# Surrogate-model predictions for known or invented materials (not first-principles results)

Mg2OsO4 (P4122); ML-r2SCAN+U and HSE06; lattice contribution to the permittivity ε_latt: 6
NpSnCl₆ (C2/m, monoclinic); ML-HSE06; estimated minimum direct energy gap: 2.2 eV
Li₂Mo₂W₂O₁₃ (P1̄, triclinic); ML-r2SCAN; magnetic moment: 0.00 μB/atom
MgSr₃Ti₄O₁₂ (I4mm, tetragonal); ML-r2SCAN; ∂E_g/∂p: 9 meV/GPa
FrKSr₂As₂ (P4mm, tetragonal); ML-r2SCAN+rVV10 shifted to the HSE06 gap; energy at which direct absorption first reaches 1 per micrometre: 2.0 eV
BaSr₂ZnSe₄ (Cmcm, orthorhombic); ML-r2SCAN+rVV10; E_CB2 − E_CB1: 0.1 eV
NaTlDy₂Te₄ (P2/m, monoclinic); ML-HSE06 (remark: 4f levels left out); estimated band-gap energy (incl. SOC): 1.1 eV
C₅H₁₁GdO₈ (P2₁/m, monoclinic); ML-r2SCAN+rVV10; estimated minimum direct energy gap: 5.0 eV
Sn4As7Se17 (P3); ML-r2SCAN+D4; Fermi-level density of states: 0.22 per eV per atom
Ge₃P₁₄ (P2₁/c, monoclinic); ML-r2SCAN; ∂E_g/∂p: -136 meV/GPa
CsRbNaLuF₈ (I422, tetragonal); ML-r2SCAN shifted to the HSE06 gap; constringence: 16
GdYS₂F₂ (P4mm, tetragonal); ML-r2SCAN; electron Fröhlich parameter α_e: 1.5
YBO₂Te (Cmc2₁, orthorhombic), (100) surface; ML-r2SCAN; estimated surface band gap: 1.6 eV
V₂Ge₃O₈ (Pmn2₁, orthorhombic), at 300 K; ML-r2SCAN+U; wavenumber below which vibrational modes carry 90% of the heat current: 191 cm⁻¹
NbAuGaAl (Pmmm, orthorhombic); ML-r2SCAN; interband ε_2 at 3 eV: 15
Ni₅PdCu₆ (Immm, orthorhombic); ML-r2SCAN; estimated band-gap energy (incl. SOC): 0.0 eV